A fitted model's guesses for known or invented materials (not calculations).

ML-r2SCAN predicts that tetragonal Rh₄PdLa₂Ge₃ (No. 115) has a cohesion energy of 5.41 eV/atom.

ML-r2SCAN gives tetragonal Ti₉Mg₈Hf₇YN₂₆ (No. 111) a cohesion energy of 6.19 eV/atom.

ML-r2SCAN predicts that rhombohedral Co₂Ba₆ON₆ (No. 148) has a cohesion energy of 4.38 eV/atom.

ML-r2SCAN+rVV10 predicts that tetragonal ordered K₂Al₀.₅In₀.₅As₂ (No. 122) has a cohesion energy of 2.84 eV/atom.